## glassy Sn36Ag32Sb32 (at.%)
ML-r²SCAN+rVV10 results
remark: a learned potential made the glass
ρ: 7.11 g/cm³

## amorphous W59Ni24Si17
ML-DFT-r2SCAN results
remark: a learned potential made the glass
ρ: 15.08 g/cm³

## Si0.72Ba0.28O0.688N0.688 glass
ML-r²SCAN+rVV10 results
remark: a learned potential made the glass
ρ: 3.75 g/cm³

## Si0.57Zr0.43O0.706N0.863 glass
ML-r²SCAN+rVV10 results
remark: a learned potential made the glass
ρ: 4.12 g/cm³